Task: estimate the ML-r2SCAN+rVV10 with HSE06 band edges result for I4/mmm WSi2(001) on P2/c MgWO4(010) (remark: this method failed a lab check).
Answer: φBn 0.30 eV

Q: What does ML-r2SCAN+rVV10 give for a (100)-oriented surface of In2SnTe4 (No. 111)?
A: The ionization energy is 4.96 eV.

Q: What does ML-r2SCAN, without spin-orbit coupling, over all directions give for LiCoO2 (P63/mmc)?
A: The electron band mass is 1.70 mₑ.

Q: What does ML-r2SCAN with hybrid band edges give for amorphous Hf2Ta2O9 on InGaAs2 (remark: a learned potential made the glass; this method failed a lab check)?
A: The CBO (Hf2Ta2O9 relative to InGaAs2) is 2.39 eV.

Q: What does ML-DFT-r2SCAN give for Rb2ZnZrSe3S (No. 8)?
A: The electronic part of the relative permittivity at the r²SCAN level is 5.83.

Task: estimate the ML-DFT-HSE06 result for LiCdTiNbO6 (No. 146) (remark: without LO-TO splitting).
Answer: top zone-centre optical mode 850 1/cm

Task: estimate the ML-r2SCAN+rVV10 with HSE06 band edges result for an erbium atom occupying a silver lattice site in Ag3SbSe2S2 (C2) (in the growth regime where the defect forms most readily) (remark: further charges may be stable).
Answer: energy of defect formation with the Fermi level at the gap centre 1.97 eV

Q: What does ML-DFT-r2SCAN give for a (10-10)-oriented surface of La3ScAl8 (No. 156)?
A: The workfunction is 2.99 eV.

Task: estimate the ML-r2SCAN+rVV10 with HSE06 band edges result for Sb(0001)/1L SnSe2 (remark: this method failed a lab check).
Answer: φBn 0.13 eV

Q: What does ML-DFT-r2SCAN give for IrNp3O10 (No. 2)?
A: The electron band mass is 4.1 mₑ.

Q: What does ML-r2SCAN+rVV10 with HSE06 band edges give for the Pt2Si(112)/tetragonal PbTiO3(100) contact (remark: this method failed a lab check)?
A: The φBn is 0.93 eV.

Task: estimate the ML-DFT-r2SCAN result for CaUTiF9 (No. 136).
Answer: average linear thermal expansivity at T = 300 K 8.5 ×10⁻⁶ K⁻¹